NiHfO3 (R3c) / ML-r2SCAN, quasi-harmonic to first order / mean linear thermal expansion at 300 K by r2SCAN 6.3 10⁻⁶/K